Estimates for ideal, clean interfaces

Compound  Functional  Remark  Result
hexagonal YGa2(10-11) on a B2 NdHg(100) substrate  ML-r2SCAN+rVV10  -  work of interfacial separation 2.1 J/m2
hexagonal Ta2GaC(0001) on a CsCl-type HoMg(100) substrate  ML-r2SCAN+rVV10  -  work of interfacial separation 3.2 J/m2
cubic KZnF3(100) on a hexagonal WSe2(0001) substrate  ML-r2SCAN+rVV10  -  work of interfacial separation 0.4 J/m2
CrB-type NiB(110) on a cubic AlAs(100) substrate  ML-r2SCAN+rVV10  this method failed a lab check: work of separation  work of interfacial separation 2.2 J/m2
K(110) on Al-ended AlB2(0001) (aluminium diboride structure)  ML-r2SCAN+rVV10  this method has passed no lab check, and failed one on pairs that react  work of separation (WoS) 0.8 J/m2
orthorhombic V2B3(010) on a P-Ti3AlC(100) substrate  ML-r2SCAN+rVV10  -  work of interfacial separation 6.3 J/m2
trigonal Si3N4(10-10) on a rhombohedral LaAlO3(01-12) substrate  ML-r2SCAN+rVV10  -  work of interfacial separation 2.9 J/m2
trigonal IrGe4(0001) on a hexagonal MgB2(10-10) substrate  ML-r2SCAN+rVV10  -  work of interfacial separation 2.7 J/m2